Wherever a method is named below, the value is a machine-learned estimate of what it would give, not a calculation or measurement. Some random noise has been added.

If you need the work of adhesion (energy per area to part the interface into relaxed surfaces, leaving the impurity where the energy is lower) for Ni(001)/SrO(001) (rock salt structure) with a sheet density of 1.3e15 S atoms per cm² between film and substrate (remark: this method failed a lab check: a work of adhesion's change between two substrates), ML-predicted r2SCAN+rVV10 gives 0.92 J/m².
For the Tl(0001)/V-ended aluminium diboride-type VB2(0001) boundary decorated with 4.3 atoms of B per square nanometre (remark: not checked against measurements), ML-predicted r2SCAN gives the relaxed separation energy per unit area as 1.6 J/m².
ML-predicted r2SCAN+rVV10 puts the relaxed work of separation (cost per unit area of detaching the film, with the impurity on the more favourable face) for the Ru(0001)/Zr-ended ZrB2(0001) (aluminium diboride structure) interface with F at 6.4 atoms per nm² (remark: this method has passed no lab check, and failed one on pairs that react) at 1.5 J/m2.
For Pd(001) on M′-fergusonite-type YTaO4(010) with 2.8e14 Cl atoms per square centimetre between them (remark: not checked against measurements), the ML-predicted r2SCAN impurity-modified work of separation is 0.3 J/m2.
Within ML-predicted r2SCAN+rVV10, the relaxed adhesion energy (work per area to split the interface, minimized over which surface keeps the impurity) for rutile-type RuO2(100) covered first with 10.8 O atoms per square nanometre and then with Pd(001) (remark: this method has passed no lab check, and failed one on pairs that react) comes to about 1.7 J/m².
With the ML-predicted r2SCAN+rVV10 functional, the relaxed separation work for the Zn(0001)/W-ended tungsten carbide-type WC(0001) junction incorporating 9.8e14 atoms/cm² of F (remark: this method has passed no lab check, and failed one on pairs that react) works out to 0.6 J/m².
The short answer is that the ML-predicted r2SCAN work of adhesion (energy per area to part the interface into relaxed surfaces, leaving the impurity where the energy is lower) for Ca(111)/N-ended Ta2N(11-21) (ε-Fe2N structure) with C at a coverage of 1.25 ML between film and substrate (remark: not checked against measurements) is 0.54 J/m².
The table lists the ML-predicted r2SCAN+rVV10 work of adhesion (energy per area to part the interface into relaxed surfaces, leaving the impurity where the energy is lower) for Os(0001) on C-ended tungsten carbide-type WC(0001) with an amount of F equivalent to 0.38 ML between them (remark: this method has passed no lab check, and failed one on pairs that react) as 0.9 J/m2.
Question: For an overlayer of Pd(111) on MoB(112) (α-MoB structure) with Mg at an areal density of 9.5 nm^-2 at the buried interface (remark: not checked against measurements), what is the relaxed separation work (lower of the values for leaving the impurity on the film or on the substrate) in ML-predicted r2SCAN? Answer: 2.3 J/m².
Going by ML-predicted r2SCAN+rVV10, the relaxed work of separation (cost per unit area of detaching the film, with the impurity on the more favourable face) for the Au(111)/SiC(110) (zinc blende structure) boundary decorated with a sheet density of 6.4e14 C atoms per cm² (remark: this method failed its lab check) should be 1.1 J/m².
The entry for the Al(001)/rock salt-type LiF(001) boundary decorated with 4.2 Zr atoms per square nanometre (remark: this method failed a lab check: a work of adhesion's change between two substrates) records the ML-predicted r2SCAN+rVV10 work of adhesion (energy per area to part the interface into relaxed surfaces, leaving the impurity where the energy is lower) as 0.64 J/m2.
Property: impurity-modified work of separation; system: NiSi(011) (MnP structure) covered first with F at a coverage of 0.45 ML and then with In(101) (remark: this method has passed no lab check, and failed one on pairs that react); ML-predicted r2SCAN+rVV10 value: 1.06 J/m².
